Estimated by a model fitted to DFT

Y_{i} diffusion in bulk 2H-WS2 (+1 charge state) was studied in ML-estimated r²SCAN, where its migration barrier equals 1.47 eV.
An Al substitutional on Zr paired with a Hf self-interstitial in ordered Hf0.5Zr0.5O2 [Pc] (modeled as an ordered alloy) was studied in ML-estimated HSE06, where its binding energy of the complex for Al_{Zr}⁻ + Hf_{i}⁰ ⇌ (Al_{Zr}–Hf_{i})⁻ (positive means attraction) equals 0.74 eV.
Au_{i} diffusion in 3C-SiC (-1 charge state) was studied in surrogate r²SCAN, where its migration barrier equals 1.76 eV.
A Ba substitutional on Zr paired with a H interstitial in m-ZrO2 was studied in ML-estimated HSE06, where its binding energy of the complex for Ba_{Zr}⁺ + H_{i}⁺ ⇌ (Ba_{Zr}–H_{i})²⁺ (positive means attraction) equals 0.25 eV.
Cl on O's site next to Si on O's site in alpha-Al2O3 [R-3c] was studied in ML-HSE06, where its binding energy of the complex for Cl_{O}⁺ + Si_{O}⁶⁺ ⇌ (Cl_{O}–Si_{O})⁷⁺ (positive means attraction) equals -1.87 eV.
Within estimated HSE06, As on Hf's site next to Sc on Hf's site in monoclinic HfO2 [P21/c] is found to have a binding energy of the complex for As_{Hf}⁻ + Sc_{Hf}⁻ ⇌ (As_{Hf}–Sc_{Hf})²⁻ (positive means attraction) of -0.05 eV.
Within ML-r²SCAN, K_{i} diffusion in fluorite-type CaF2 (+1 charge state) is found to have a migration barrier of 1.45 eV.
Within ML-predicted HSE06, a Mg substitutional on Si paired with an Y substitutional on Hf in zircon-type HfSiO4 is found to have a binding energy of the complex for neutral pair from neutral constituents (positive means attraction) of 0.95 eV.
A substitutional Cr impurity paired with a substitutional S impurity in C [Fd-3m] was studied in ML-estimated HSE06, where its binding energy of the complex for Cr_{C}⁰ + S_{C}²⁺ ⇌ (Cr_{C}–S_{C})²⁺ (positive means attraction) equals 1.05 eV.
B_{i} diffusion in β-Ga2O3 (+1 charge state) was studied in surrogate r²SCAN, where its migration barrier equals 1.28 eV.
Within ML-HSE06, a N substitutional on O paired with an Y substitutional on Zn in ZnO is found to have a binding energy of the complex for neutral pair from neutral constituents (positive means attraction) of 1.81 eV.
Within ML-estimated HSE06, a Sn substitutional on Mo paired with a Cu interstitial in 2H-MoS2 is found to have a binding energy of the complex for Sn_{Mo}⁻ + Cu_{i}⁺ ⇌ (Sn_{Mo}–Cu_{i})⁰ (positive means attraction) of 0.61 eV.
Within ML-r²SCAN, Cu migration by the interstitial mechanism in BN [F-43m] (zinc-blende, charge +2) is found to have a migration barrier of 1 eV.
Within surrogate HSE06, a N substitutional on O paired with a W substitutional on Ga in InGaZnO4 [P2/m] (modeled as an ordered alloy) is found to have a binding energy of the complex for N_{O}⁴⁺ + W_{Ga}³⁺ ⇌ (N_{O}–W_{Ga})⁷⁺ (positive means attraction) of -2.73 eV.
Br_{i} diffusion in garnet Y3Al5O12 (-1 charge state) was studied in ML-estimated r²SCAN, where its migration barrier equals 1.1 eV.
S migration by the interstitial mechanism in SnO2 [P42/mnm] (rutile, charge 0) was studied in surrogate r²SCAN, where its migration barrier equals 0.83 eV.
An Al substitutional on Ge paired with a F interstitial in rutile GeO2 was studied in ML-HSE06, where its binding energy of the complex for Al_{Ge}⁻ + F_{i}⁻ ⇌ (Al_{Ge}–F_{i})²⁻ (positive means attraction) equals -0.18 eV.
Within surrogate HSE06, a Fe substitutional on In paired with a Na interstitial in bixbyite In2O3 is found to have a binding energy of the complex for Fermi level at the host's own trapped hole's level (positive means attraction) of -0.2 eV.
Vacancy-mediated Cu diffusion on the N sublattice in WC-type TaN was studied in estimated r²SCAN, where its migration barrier equals 4.82 eV.
Within estimated HSE06, a Mg substitutional on Ga paired with a vacant Ga site in GaN is found to have a binding energy of the complex for Mg_{Ga}⁰ + Va_{Ga}⁺ ⇌ (Mg_{Ga}–Va_{Ga})⁺ (positive means attraction) of 1.01 eV.
A C substitutional on N paired with a Ga substitutional on N in β-Si3N4 [P63/m] was studied in ML-estimated HSE06 (remark: shallow levels aren't counted), where its (3+/2+) charge transition level above the VBM equals 0.54 eV.
Within ML-r²SCAN, Se_{i} diffusion in AlAs (+1 charge state) is found to have a migration barrier of 1.3 eV.
Within ML-predicted HSE06, a Ge substitutional on Ga paired with a H interstitial in GaAs is found to have a binding energy of the complex for neutral pair from neutral constituents (positive means attraction) of 1.63 eV.
Within ML-predicted HSE06, a H interstitial paired with a Na interstitial in cubic BAs is found to have a binding energy of the complex for H_{i}⁺ + Na_{i}⁺ ⇌ (H_{i}–Na_{i})²⁺ (positive means attraction) of -0.19 eV.
P on Si's site next to interstitial Na in α-quartz SiO2 [P3221] was studied in surrogate HSE06, where its binding energy of the complex for P_{Si}⁻ + Na_{i}⁻ ⇌ (P_{Si}–Na_{i})²⁻ (positive means attraction) equals 0.53 eV.
A Si substitutional on In paired with a Cr interstitial in CuAu-I ordered In0.5Ga0.5As (modeled as an ordered alloy) was studied in ML-HSE06, where its binding energy of the complex for Fermi energy at mid-gap (positive means attraction) equals -0.23 eV.
Within ML-estimated HSE06, interstitial Co next to interstitial N in α-SnO [P4/nmm] is found to have a binding energy of the complex for neutral pair from neutral constituents (positive means attraction) of 1.54 eV.
Within ML-predicted HSE06, P_{i} diffusion in ordered zinc-blende Si0.5Ge0.5 (neutral) is found to have a migration barrier of 0.58 eV.
An In substitutional on Mg paired with a vanadium interstitial in MgO was studied in ML-predicted HSE06, where its binding energy of the complex for In_{Mg}⁺ + vanadium_{i}⁰ ⇌ (In_{Mg}–vanadium_{i})⁺ (positive means attraction) equals 0.42 eV.
An Ag substitutional on Zn paired with a Na substitutional on Zn in cubic ZnS was studied in ML-predicted HSE06, where its binding energy of the complex for neutral pair from neutral constituents (positive means attraction) equals 0.55 eV.
Within ML-HSE06, a substitutional C impurity paired with a Be interstitial in Si is found to have a binding energy of the complex for Fermi energy at mid-gap (positive means attraction) of 0.54 eV.
Within ML-estimated HSE06, N on O's site next to interstitial K in ceria (CeO2) [Fm-3m] (remark: shallow levels aren't counted) is found to have a (3+/2+) charge transition level above the VBM of 1.49 eV.